## YIrNa₅ intermetallic (P4/mmm, tetragonal)
ML-r²SCAN results
B_0: 18.0 GPa

## Ba3SrZn9Ga5 (P-3)
ML-r²SCAN results
B_0: 46.2 GPa

## BiSbTe (P3m1, trigonal)
ML-r²SCAN+rVV10 results
B_0: 34.2 GPa

## K2Pt(CO)6 (P-31m)
ML-r²SCAN results
B_0: 15.5 GPa